Estimated by a model fitted to DFT

Formula & Symmetry & System & Theory & Remark & Result \\
\hline
zinc-blende SiGe & F-43m & interstitial C next to interstitial O, an ordered alloy & ML-HSE06 & shallow levels aren't counted & trap level E$_{t}$ − E$_{v}$ (0/-) 1.09 eV \\
rutile TiO$_{2}$ & - & Ca-Fe pair (Ca$_{\mathrm{Ti}}$–Fe$_{\mathrm{Ti}}$) & ML-predicted HSE06 & shallow levels aren't counted & trap level E$_{t}$ − E$_{v}$ (0/-) 0.57 eV \\
zinc blende GaAs & - & pair made of a K interstitial defect and a vanadium interstitial defect & ML-predicted HSE06 & shallow levels aren't counted & trap level E$_{t}$ − E$_{v}$ (+/0) 1.28 eV \\
wurtzite AlN & - & Al-Cl pair (Al$_{\mathrm{N}}$–Cl$_{\mathrm{N}}$) & ML-predicted HSE06 & shallow levels aren't counted & trap level E$_{t}$ − E$_{v}$ (6+/4+) 1.26 eV \\
fluorite CaF$_{2}$ & - & Sn-vacancy pair (Sn$_{\mathrm{Ca}}$–V$_{\mathrm{Ca}}$) & ML-predicted HSE06 & shallow levels aren't counted & trap level E$_{t}$ − E$_{v}$ (+/0) 1.21 eV \\
rutile SnO$_{2}$ & No. 136 & Cl-Ti pair (Cl$_{\mathrm{O}}$–Ti$_{\mathrm{Sn}}$) & ML-HSE06 & shallow levels aren't counted & trap level E$_{t}$ − E$_{v}$ (3+/2+) 0.2 eV \\
monoclinic ZrO2 & P21/c & Mo on Zr's site next to Si on O's site & ML-estimated HSE06 & shallow levels aren't counted & trap level E$_{t}$ − E$_{v}$ (8+/6+) 1.72 eV \\
rhombohedral perovskite AlLaO$_{3}$ & - & Hf-Co pair (Hf$_{\mathrm{La}}$–Co$_{\mathrm{i}}$) & ML-predicted HSE06 & shallow levels aren't counted & trap level E$_{t}$ − E$_{v}$ (0/-) 5.05 eV \\
cubic Sc$_{2}$O$_{3}$ & - & Hf-Sc pair (Hf$_{\mathrm{Sc}}$–Sc$_{\mathrm{i}}$) & estimated HSE06 & shallow levels aren't counted & trap level E$_{t}$ − E$_{v}$ (+/0) 4.88 eV \\
C & Fd-3m & P on C's site next to vanadium (V, which isn't a vacancy) on C's site & surrogate HSE06 & shallow levels aren't counted & trap level E$_{t}$ − E$_{v}$ (2+/+) 1.09 eV \\
β-Ga2O3 & C2/m & Ge on Ga's site next to interstitial Ga & surrogate HSE06 & shallow levels aren't counted & trap level E$_{t}$ − E$_{v}$ (4+/2+) 3.11 eV \\
α-quartz GeO$_{2}$ & No. 152 & Fe-Li pair (Fe$_{\mathrm{i}}$–Li$_{\mathrm{i}}$) & ML-estimated HSE06 & shallow levels aren't counted & trap level E$_{t}$ − E$_{v}$ (+/0) 4.88 eV \\
α-quartz SiO2 & P3221 & F on O's site next to Zn on Si's site & estimated HSE06 & shallow levels aren't counted & trap level E$_{t}$ − E$_{v}$ (0/-) 1.51 eV \\
zinc oxide (ZnO) & - & substitutional nitrogen on the oxygen site paired with substitutional boron on the zinc site & ML-predicted HSE06 & shallow levels aren't counted & trap level E$_{t}$ − E$_{v}$ (3+/+) 0.44 eV \\
bixbyite In2O3 & Ia-3 & Zr on In's site next to interstitial Cu & ML-predicted HSE06 & shallow levels aren't counted & trap level E$_{t}$ − E$_{v}$ (3+/2+) 1.03 eV \\
cubic BAs & - & W-vacancy pair (W$_{\mathrm{B}}$–V$_{\mathrm{B}}$) & ML-HSE06 & shallow levels aren't counted & trap level E$_{t}$ − E$_{v}$ (+/0) 0.39 eV \\